Surrogate-model predictions

formula, method, remark, separation work [J m⁻²]
MoSi2-type OsAl₂(101)/cubic K₂O(110) stack, ML-predicted r²SCAN+rVV10, -, 2.12
cubic LaPb₃(110)/rhombohedral SrCN₂(01-12) stack, ML-predicted r²SCAN+rVV10, this method failed a lab check: work of separation, 0.72
tetragonal Hf₅Te₄(110)/orthorhombic K₂SO₄(001) stack, ML-predicted r²SCAN+rVV10, this method failed a lab check: work of separation, 0.67
rhombohedral Pd₂₀Te₇(11-20)/tetragonal Ta₅Si₃(211) stack, ML-predicted r²SCAN+rVV10, -, 3.82
Pmmn TaNi3(010) on P21/c As2Se3(010), ML-predicted r²SCAN+rVV10, this method failed a lab check: work of separation, 2.56
hexagonal ZrNi₃(10-10)/tetragonal SrGa₄(101) stack, ML-predicted r²SCAN+rVV10, -, 3.08
P-42m AgIn5Se8(001) on Fm-3m SrS(100), ML-predicted r²SCAN+rVV10, -, 0.55
Pnnm Zr2Se(100) on R-3m RbDyO2(10-14), ML-predicted r²SCAN+rVV10, this method failed a lab check: work of separation, 0.87
CsCl-type ErMg(111)/rhombohedral CaCN₂(01-12) stack, ML-predicted r²SCAN+rVV10, this method failed a lab check: work of separation, 1.03
hexagonal AuSn(0001)/tetragonal MnIr(112) stack, ML-predicted r²SCAN+rVV10, -, 3.01
H-phase Ti₂AlN(0001)/SnSe(100) [Pnma] stack, ML-predicted r²SCAN+rVV10, this method failed a lab check: work of separation, 2.78
trigonal CaMg₂Sb₂(0001)/tetragonal Pb₂ZrTiO₆(110) [perovskite (100)] stack, ML-predicted r²SCAN+rVV10, -, 1.33